Within ML-DD-RSH-CAM, a Se monovacancy in W5Se5S3O2 (I-42m) (remark: further charges may be stable) is found to have a charge-state transition level (0/-1) referenced to the VBM of 1.44 eV.